Rough figures, taken from calculations and perturbed at random

With approximate r2SCAN, we obtain for interstitial Ru diffusion in InP (F-43m) (zinc-blende, charge 0, unpaired electrons: 2) a hopping barrier for long-range diffusion (in all three dimensions) of 0.09 eV.
With approximate HSE06, we obtain for a missing S atom beside N at a S site in 2H-MoS2 a 0/-1 ionization level above the VBM of 0.79 eV.
With approximate HSE06, we obtain for Y occupying one Hf site next to Sn at a site normally held by Hf in monoclinic HfO2 (P21/c) a transition level for -1/-3 relative to the VBM of 4.67 eV.
Calculations on a complex of a Ca atom occupying an Al site and Ga at an Al site in α-Al2O3 with approximate HSE06 (remark: some electrons of Ca_Al–Ga_Al(-3) may be the host's own) yield a ε(-1/-3) above the valence band maximum of 8 eV.
Calculations on the Zr_Ru-V_Ru pair in Ru (P63/mmc) (hcp) with approximate r2SCAN yield a migration barrier (in all three dimensions) of 3.06 eV.
Calculations on the Ga_Si-N_C pair in 4H-SiC with approximate HSE06 yield a binding energy (positive if they attract) (Fermi level at mid-gap) of 1.01 eV.
Calculations on N on the O sublattice paired with a single N atom replacing O at nearest-neighbour distance in rutile SnO2 with approximate HSE06 yield an association energy for N_O(-1) + N_O(-1) → N_O–N_O(-2) of -0.21 eV.
With approximate HSE06, we obtain for the Hf interstitial in the +2 charge state in rhombohedral YOF (unpaired electrons: 2) (remark: If the spin changes on the way, to 0 unpaired electrons, the barrier in r2SCAN could be as low as 3.91 eV) a migration barrier (within the (0 0 1) plane) of 4.43 eV.